Surrogate-model predictions

alpha-alumina, vanadium at an interstitial site neighboring a nitrogen dopant on an oxygen site; estimated HSE (remark: shallow levels aren't counted); charge-state transition level (3+/2+) referenced to the VBM 0.72 eV
HfZrO4 in Pc, P_Zr-Sc_Zr pair, an ordered alloy; ML-estimated HSE06 (remark: shallow levels aren't counted); 0/-2 charge-state transition energy above the VBM 4.46 eV
β-Ga2O3, P replacing a Ga atom paired with a Cl interstitial; ML-estimated HSE06 (remark: shallow levels aren't counted); ε(0/-1) referenced to the valence band edge 3.9 eV
gallium(III) nitride, substitutional indium impurity at the gallium site adjacent to a vanadium interstitial defect; estimated HSE06 (remark: shallow levels aren't counted); transition level ε(0/1+) measured from the VBM 2.9 eV
m-HfO2, first-neighbour pair formed by one Li atom in an interstitial position and an extra H atom between lattice sites; ML-predicted HSE06 (remark: shallow levels aren't counted); +2/0 charge-state transition energy above the VBM 3.71 eV
molybdenite (MoS2) in P63/mmc, Cl on S's site next to Sn on Mo's site; estimated HSE06 (remark: shallow levels aren't counted); energy of the 0/-1 transition above the valence band top 0.16 eV
C in Fd-3m, H_i-Na_i pair; estimated HSE06 (remark: shallow levels aren't counted); transition level above valence band (+2/+1) 0.4 eV
BN in F-43m, interstitial Be next to interstitial vanadium (V, which isn't a vacancy); ML-HSE06 (remark: shallow levels aren't counted); (+3/+4) CTL above the VBM 1.73 eV